Rough figures, taken from calculations and perturbed at random

formula & space group & system & method & remark & result \\
\hline
wurtzite GaN & P63mc & In on Ga's site next to O on N's site & approximate HSE06 & - & binding energy (positive if they attract) (Fermi level at the conduction band's bottom) 0.26 eV \\
monoclinic HfO$_{2}$ & - & nitrogen-tin pair ($\mathrm{N_{O}}$–$\mathrm{Sn_{Hf}}$) & approximate HSE06 & some electrons of N_O–Sn_Hf(-3) may be the host's own & binding energy (positive if they attract) (N_O(-1) + Sn_Hf(-2) → N_O–Sn_Hf(-3)) -0.58 eV \\
sapphire (Al$_{2}$O$_{3}$) & - & lanthanum-yttrium pair ($\mathrm{La_{Al}}$–$\mathrm{Y_{Al}}$) & approximate HSE06 & - & binding energy (positive if they attract) (La_Al(+1) + Y_Al(0) → La_Al–Y_Al(+1)) 0.23 eV \\
GaInO$_{4}$Zn & #10 & lithium-tin pair ($\mathrm{Li_{Zn}}$–$\mathrm{Sn_{Ga}}$), ordered alloy structure & approximate HSE06 & - & binding energy (positive if they attract) (Li_Zn(+1) + Sn_Ga(+1) → Li_Zn–Sn_Ga(+2)) 0.01 eV \\
c-In$_{2}$O$_{3}$ & - & molybdenum-oxygen pair ($\mathrm{Mo_{In}}$–$\mathrm{O_{i}}$) & approximate HSE06 & - & binding energy (positive if they attract) (Mo_In(+3) + O_i(0) → Mo_In–O_i(+3)) 0.6 eV \\
HfO$_{4}$Zr & #7 & tantalum-yttrium pair ($\mathrm{Ta_{Hf}}$–$\mathrm{Y_{Zr}}$), ordered alloy structure & approximate HSE06 & some electrons of Ta_Hf–Y_Zr(-5) may be the host's own; Ta_Hf–Y_Zr(-5) may not be converged; some electrons of Ta_Hf(-4) may be the host's own & binding energy (positive if they attract) (Ta_Hf(-4) + Y_Zr(-1) → Ta_Hf–Y_Zr(-5)) -0.6 eV \\
cubic O$_{3}$Y$_{2}$ & - & germanium-germanium pair ($\mathrm{Ge_{Y}}$–$\mathrm{Ge_{Y}}$) & approximate HSE06 & - & binding energy (positive if they attract) (Ge_Y(-1) + Ge_Y(-1) → Ge_Y–Ge_Y(-2)) 0.01 eV \\
diamond cubic Si & - & nitrogen-nitrogen pair ($\mathrm{N_{i}}$–$\mathrm{N_{i}}$) & approximate HSE06 & - & binding energy (positive if they attract) (between neutral defects) 4.25 eV \\
alpha-quartz SiO2 & P3221 & Ga on Si's site next to N on O's site & approximate HSE06 & - & binding energy (positive if they attract) (Ga_Si(-1) + N_O(-1) → Ga_Si–N_O(-2)) -1.77 eV \\
baddeleyite (O$_{2}$Zr) & - & aluminum-fluorine pair ($\mathrm{Al_{Zr}}$–$\mathrm{F_{i}}$) & approximate HSE06 & Al_Zr–F_i(0) can rearrange into a lower defect; Al_Zr–F_i can rearrange into a lower defect; the host may rearrange around Al_Zr(+1); F_i(+1) can rearrange into a lower defect; F_i can rearrange into a lower defect & binding energy (positive if they attract) (Fermi level at the host's own trapped hole's level) 1.39 eV \\
β-Ga$_{2}$O$_{3}$ & #12 & aluminum-carbon pair ($\mathrm{Al_{Ga}}$–$\mathrm{C_{O}}$) & approximate HSE06 & Al_Ga–C_O(+4) has rearranged away from the named sites; C_O(+5) may not be converged & binding energy (positive if they attract) (Fermi level at the host's own trapped hole's level) -0.69 eV \\
wurtzite AlN & P63mc & Mg on Al's site next to O on N's site & approximate HSE06 & - & binding energy (positive if they attract) (Fermi level at mid-gap) 1.12 eV \\
HfO$_{4}$Si & #141 & fluorine-hydrogen pair ($\mathrm{F_{O}}$–$\mathrm{H_{i}}$) & approximate HSE06 & - & binding energy (positive if they attract) (F_O(+1) + H_i(+1) → F_O–H_i(+2)) -0.38 eV \\